BCaLaO4 [Pnma] by ML-r²SCAN => static ε_r 12.1
Cu2GaIn3P4SrTe2 [Pmn2_1] by ML-r²SCAN => static ε_r 15.7
KO6Rb2ScY2 [C2/m] by ML-r²SCAN => static ε_r 14.9
NiO6TiY2 [R3] by ML-r²SCAN+U and HSE06 => static ε_r 20.2
Ag2MgSiTe4 [I-42m] by ML-r²SCAN and r²SCAN+rVV10 => static ε_r 9.8
Li6O7Ti2 [P-1] by ML-HSE06 => static ε_r 23.2
Nb2Se12Tl9V [R3m] by ML-r²SCAN and r²SCAN+rVV10 => static ε_r 17.7
Au2CaGe4H6MgO10 [P2_1/c] by ML-r²SCAN+U+rVV10 and HSE06 => static ε_r 6.29
Ag2MoSe4 [I-42m] by ML-r²SCAN and r²SCAN+rVV10 => static ε_r 8.5
Br8CdMg3S4Sn4 [P42_12] by ML-r²SCAN and r²SCAN+rVV10 => static ε_r 21.9
CuNa2PS4 [P2_1/m] by ML-r²SCANh => static ε_r 8.7
H3KNi [P6_3/mmc] by ML-r²SCAN => static ε_r 8.6
Ga2InSb3 [Cc] by ML-r²SCAN and r²SCAN+rVV10 => static ε_r 17.2
Al4F20Fr7Rb [C2/m] by ML-r²SCAN+U and HSE06 => static ε_r 7.6
Ga3InS4 [P2_1/m] by ML-r²SCAN and r²SCAN+rVV10 => static ε_r 9.8
KBa2Y3Te4Se3 [P21] by ML-r²SCAN and r²SCAN+rVV10 => static ε_r 14.0